Surrogate-model predictions

| Compound | Method | Remark | Work of separation W_sep [J m-2] |
|---|---|---|---|
| LaCuO₃(101̄4) (R3̄c) on a BaSiN₂(010) (Cmce) substrate | estimated r2SCAN+rVV10 | this method failed a lab check: work of separation | 1.21 |
| TaP(001) (I4₁md) on a ScNi₂(111) (Fd3̄m) substrate | estimated r2SCAN+rVV10 | - | 4.81 |
| Zr(101̄1) (P6₃/mmc) on a Sc₅Si₃(101̄0) (P6₃/mcm) substrate | estimated r2SCAN+rVV10 | - | 3.19 |
| Pm-3m CsCl(100) on Fm-3m Li2Se(110) | estimated r2SCAN+rVV10 | - | 0.6 |
| MoGe₂(001) (Pnma) on a Pt₂Ge₃(100) (Pnma) substrate | estimated r2SCAN+rVV10 | - | 3.67 |
| Rh(001) on MoO₂(1̄01) (tugarinovite structure) | estimated r2SCAN+rVV10 | this method has passed no lab check, and failed one on pairs that react | 2.24 |
| Fd-3m CoAl2O4(111) on P63mc ZnO(0001)A | estimated r2SCAN+rVV10 | - | 1.71 |
| Zr₅Te₆(101̄1) (P3̄m1) on a Rh(100) (Fm3̄m) substrate | estimated r2SCAN+rVV10 | - | 2.73 |
| RbTbS₂(101̄4) (R3̄m) on a Cu₂SiS₃(010) (Cc) substrate | estimated r2SCAN+rVV10 | - | 0.58 |
| WC(101̄1) (P6̄m2) on a Cu₁₅Si₄(110) (I4̄3d) substrate | estimated r2SCAN+rVV10 | - | 3.92 |
| K₂Te(111) (Fm3̄m) on a GaAsO₄(0001) (P3₁21) substrate | estimated r2SCAN+rVV10 | - | 1.08 |
| TaS₂(0001) (P6₃/mmc) on an As(0001) (R3̄m) substrate | estimated r2SCAN+rVV10 | - | 0.39 |
| Pm-3m BaNbO3(100) on Pm-3m MgAg(100) | estimated r2SCAN+rVV10 | - | 1.21 |
| I-4 Ni3P(101) on Cmcm Ca3VN3(010) | estimated r2SCAN+rVV10 | this method failed a lab check: work of separation | 1.97 |
| Re(0001) on NbC(110) (rock salt structure) | estimated r2SCAN+rVV10 | this method has passed no lab check, and failed one on pairs that react | 5.27 |
| TiRe(111) (Pm3̄m) on a Sb₂Te(0001) (P3̄m1) substrate | estimated r2SCAN+rVV10 | - | 3.37 |